- SrWN2 in P63/mmc: ML-r²SCAN optical dielectric constant calculated with r2SCAN 12.9
- VZn3 on Si(001), with segregated Se: ML-r²SCAN interfacial energy γ 0.79 J m-2
- P3121 Te(10-10) on Pnma GeSe(001): ML-r2SCAN+rVV10 with HSE06 band edges valence band offset ΔE_v (positive if lower in GeSe) 0.18 eV
- KRh2GeAs in Cmcm: ML-r²SCAN formation energy from the elements -0.52 eV/atom